crystal & space group & case & functional & remark & result \\
\hline
CaMgAu2Zn2 & P-3m1 & - & ML-DFT-r2SCAN & - & predicted band gap 0.00 eV \\
HfNbN & P3m1 & - & ML-DFT-r2SCAN & - & mean linear thermal expansion at 300 K 5.5 ppm/K \\
Pd$_{2}$Ag$_{8}$Au intermetallic & No. 12 & - & ML-DFT-r2SCAN & - & resistivity at 300 K 2.78 μΩ cm \\
C$_{6}$H$_{8}$ClNO & No. 14 & (011) slab & ML-DFT-r2SCAN & - & surface energy 0.09 J/m² \\
Si$_{14}$H$_{13}$N$_{2}$O$_{3}$ & No. 11 & - & ML-r²SCAN+rVV10 & - & mean electron effective mass 1.86 electron masses \\
Fe8PtGa7Te8O48 & P312 & - & ML-DFT-HSE06 & - & predicted band gap 2.36 eV \\
non-crystalline Ge$_{24}$Te$_{76}$ & - & - & ML-r²SCAN+D3 & a learned potential made the glass & formation energy 0.08 eV/atom \\
Mg$_{2}$InO$_{4}$ (magnesium indium oxide) & No. 227 & (331) slab & ML-RPBE & - & adsorption energy of CO by RPBE -1.14 eV \\